Q: What does ML-r2SCAN meta-GGA give for Lu2SnS (space group R-3m, #166)?
A: The interband ε2 (5 eV) is 6.4.

Q: What does ML-r2SCAN meta-GGA give for Hf2TiMn3N7 (space group P-4, #81)?
A: The interband ε2 (5 eV) is 7.9.

Q: What does ML-r2SCAN meta-GGA give for ordered Ba0.5Ca0.5RhC (space group P-4m2, #115)?
A: The interband ε2 (5 eV) is 4.4.

Task: estimate the ML-r2SCAN meta-GGA result for Sc2Mn5SiB2 (space group Pmm2, #25).
Answer: interband ε2 (5 eV) 9

Task: estimate the ML-r2SCAN meta-GGA result for SrLaSc6 (space group Amm2, #38).
Answer: interband ε2 (5 eV) 3.7

Task: estimate the ML-r2SCAN meta-GGA result for Ba2Zn3Sn (space group Imm2, #44).
Answer: interband ε2 (5 eV) 5.0

Task: estimate the ML-r2SCAN meta-GGA result for Y2Zn3Ga4In (space group P-4m2).
Answer: interband ε2 (5 eV) 6.8

Task: estimate the ML-r2SCAN meta-GGA result for IrAgY (space group C2/m, #12).
Answer: interband ε2 (5 eV) 7.8

Task: estimate the ML-r2SCAN meta-GGA result for Sc2Fe6Mn (space group Fm-3m, #225).
Answer: interband ε2 (5 eV) 6.9

Task: estimate the ML-r2SCAN meta-GGA result for TaCa12Sn3 (space group P4/mmm, #123).
Answer: interband ε2 (5 eV) 4.3

Q: What does ML-r2SCAN meta-GGA give for ordered Cr2Si0.5Ge0.5Pd8 (space group P4/mmm, #123)?
A: The interband ε2 (5 eV) is 6.5.

Task: estimate the ML-r²SCAN+rVV10 result for Y3Bi2S (space group P-3m1).
Answer: interband ε2 (5 eV) 8.4

Task: estimate the ML-r2SCAN meta-GGA result for LaAu4Al2 (space group I4/mmm).
Answer: interband ε2 (5 eV) 6.3

Task: estimate the ML-r²SCAN+rVV10 result for Ba4ZnIn (space group P4/mmm).
Answer: interband ε2 (5 eV) 3.1

Q: What does ML-r²SCAN+rVV10 give for Nb2PdTe5 (space group C2/m, #12)?
A: The interband ε2 (5 eV) is 9.

Task: estimate the ML-r2SCAN meta-GGA result for Ag5SeF2 (space group Cm).
Answer: interband ε2 (5 eV) 4.9